compound; symmetry; system; method; remark; result
hexagonal BaRhSb; No. 189; -; ML-r²SCAN; -; predicted electronic band gap 0.0 eV
tetragonal MoSi2(110) grown on rhombohedral RbErO2(0001); -; -; ML-r2SCAN+rVV10; this method failed a lab check; work of interfacial separation 0.4 J m-2
GaN/Mg0.375Cd0.25Zn0.375O on ZnO(10−10); -; -; ML-HSE06 + spin-orbit coupling; this method failed a lab check; conduction band step from GaN to Mg0.375Cd0.25Zn0.375O -0.4 eV
tetragonal CdZnSi2P4; No. 82; substitutional Sc on the Cd site; ML-HSE; further charges may be stable; (+1/0) level relative to the valence band maximum 1.6 eV
tetragonal YTaAl2; No. 107; one tantalum and one aluminum atom with their lattice sites swapped, charge: 0; ML-r²SCAN; -; swap energy ΔE_swap for two nearby atoms 1.3 eV
hexagonal AsAu4Cu; No. 187; (11-20) surface; ML-r²SCAN; -; surface energy σ 0.7 J m-2
trigonal Ge2Sc2S5; No. 164; (0001) surface, from the bulk band edges; ML-r2SCAN+rVV10; -; valence band maximum below the vacuum level 6.0 eV
monoclinic KFrCdSe2; No. 12; -; ML-r2SCAN+rVV10; -; effective mass of holes 1.8 m_0